Machine-learning estimates, not calculations

Formula, Case, Method, Pair binding energy (positive = bound) for Au_C^+ + Be_C^- → (Au_C–Be_C)^0 [eV]
3C-CSi, complex formed by substitutional Be on the C site and substitutional Au on the C site, estimated hybrid DFT (HSE06), 1.9